| Crystal | Symmetry | Functional | Remark | Result |
|---|---|---|---|---|
| (201) dipotassium molybdate surface | C2/m | ML-r2SCAN+rVV10 | - | specific surface energy 0.37 J/m2 |
| non-crystalline C63Cu28H5N4 (2.289 g/cc) | - | ML-r2SCAN+rVV10 | a learned potential made the glass | Young's modulus of elasticity 184 GPa |